Estimated by a model fitted to DFT

{"formula": "monoclinic ZrO₂", "case": "C_O–In_Zr complex", "xc": "ML-HSE06 hybrid DFT", "pair binding energy (isolated defects minus complex) for (C_O–In_Zr)••• formed from C_O•••• + In_Zr′ [eV]": 1.57}
{"formula": "zircon-type ZrSiO₄", "case": "Lu_Si–Ti_Si complex", "xc": "ML-HSE06 hybrid DFT", "pair binding energy (isolated defects minus complex) for Fermi energy at mid-gap [eV]": 0.11}